Surrogate-model predictions

ML-hybrid DFT (HSE06) gives the $\mathrm{Ge_{Al}}$–$\mathrm{Cu_{i}}$ complex in alpha-Al$_{2}$O$_{3}$ (R$\bar{3}$c) a binding energy (positive if they attract) (Ge_Al(+1) + Cu_i(+1) → Ge_Al–Cu_i(+2)) of -0.26 eV.
surrogate hybrid DFT (HSE06) gives the $\mathrm{Be_{B}}$–$\mathrm{Co_{i}}$ complex in hexagonal BN a binding energy (positive if they attract) (Be_B(-1) + Co_i(+2) → Be_B–Co_i(+1)) of 2.97 eV.
ML-estimated hybrid DFT (HSE06) gives As on Si's site next to Zn on Si's site in 4H-SiC (P63mc) (remark: shallow levels aren't counted) a transition level above valence band (+1/0) of 0.04 eV.
estimated hybrid DFT (HSE06) gives the $\mathrm{Be_{Si}}$–$\mathrm{V_{Si}}$ complex in low quartz (SiO$_{2}$) (remark: shallow levels aren't counted) a transition level above valence band (-2/-4) of 5.66 eV.